# Neural-network predictions for possibly hypothetical materials

ML-DFT (r2SCAN) run on F₆GaRbTl₂ (P2₁/c) finished: electron effective mass = 0.8 m_e
ML-DFT (r2SCAN) run on B₆BaCaMgO₁₂ (C2/c) finished: electron effective mass = 0.6 m_e
ML-r²SCAN+rVV10 run on AlInSi2Te6 (P4/mmm) finished: electron effective mass = 0.3 m_e
ML-r²SCAN+rVV10 run on F₆RbSr₂ (C2/m) finished: electron effective mass = 15 m_e
ML-DFT (r2SCAN) run on F₇Fr₃Hg₂ (I4/mmm) finished: electron effective mass = 0.5 m_e
ML-DFT (r2SCAN) run on I₂S₄SbTl₅ (Amm2) finished: electron effective mass = 0.6 m_e
ML-DFT (r2SCAN) run on BaGe2O4 (P312) finished: electron effective mass = 0.9 m_e
ML-r²SCAN+U run on CaCl₁₂Hg₂Mg₃ (P1̄) finished: electron effective mass = 0.7 m_e
ML-DFT (r2SCAN) run on RbTlH4O8 (P42/m) finished: electron effective mass = 0.8 m_e
ML-r²SCAN+rVV10 run on TeP6H2SCl2 (Cmc21) finished: electron effective mass = 1.2 m_e
ML-DFT (r2SCAN) run on TaNb2O7F (Cmmm) finished: electron effective mass = 0.6 m_e
ML-DFT (r2SCAN) run on O₄₈Si₂₃Tc (P1) finished: electron effective mass = 41 m_e
ML-r²SCAN+U run on SnCdF5 (Immm) finished: electron effective mass = 0.8 m_e
ML-DFT (r2SCAN) run on K₄MnO₁₅Sr₂TiV₃ (Im3̄m) finished: electron effective mass = 1.4 m_e
ML-r²SCAN+rVV10 run on FI₂La₂N (Ibam) finished: electron effective mass = 0.7 m_e
ML-DFT (r2SCAN) run on F₂K₉O₃₂Si₁₂Y₃ (P1̄) finished: electron effective mass = 0.5 m_e
ML-r²SCAN, without spin-orbit coupling, over all directions run on BaH₄Ra (Pbca) finished: electron effective mass = 0.7 m_e
ML-r²SCAN+rVV10 run on S₁₇Se₁₃W₉ (P1) finished: electron effective mass = 1.4 m_e
ML-r²SCAN+rVV10 run on FI₂NPr₂ (P4̄m2) finished: electron effective mass = 0.7 m_e
ML-DFT (r2SCAN) run on CsO₈SbV₂ (P2₁/m) finished: electron effective mass = 4 m_e
ML-r²SCAN+rVV10 run on AlMgRbSb₂ (C2/m) finished: electron effective mass = 0.4 m_e
ML-DFT (r2SCAN) run on NaS₂Tl (R3̄m) finished: electron effective mass = 0.4 m_e
ML-r²SCAN+rVV10 run on Ag2SnGeBr6 (R3) finished: electron effective mass = 1.0 m_e
ML-r²SCAN+rVV10 run on ORaSnTe (Pnma) finished: electron effective mass = 0.4 m_e
ML-DFT (r2SCAN) run on O₈Rb₂Sb₂Zr (P3̄) finished: electron effective mass = 0.6 m_e
ML-r²SCAN+rVV10 run on H₁₆N₄O₆Si₆ (P2₁/c) finished: electron effective mass = 1.3 m_e
ML-r²SCAN+rVV10 run on Br₂₄Ca₃In₄NaPaU₃ (C2/c) finished: electron effective mass = 17 m_e
ML-DFT (r2SCAN) run on Cd₄MgO₅ (P3m1) finished: electron effective mass = 0.16 m_e
ML-r²SCAN+U run on BaMn₆O₁₆Zn₃ (Pm) finished: electron effective mass = 4 m_e
ML-DFT (r2SCAN) run on Na4CuGePt2O8 (I4/mcm) finished: electron effective mass = 5 m_e
ML-DFT (r2SCAN) run on Ba₂BiTaTe₆ (R3̄) finished: electron effective mass = 0.3 m_e
ML-DFT (r2SCAN) run on Co₂GeTeTi₂ (P4̄m2) finished: electron effective mass = 1.6 m_e